Estimated by a model fitted to DFT

compound; functional; work per unit area to separate the interface into two free surfaces [J m-2]
F-43m BN(100) on R-3m Bi2Te2Se(0001); ML-predicted r2SCAN+rVV10; 0.4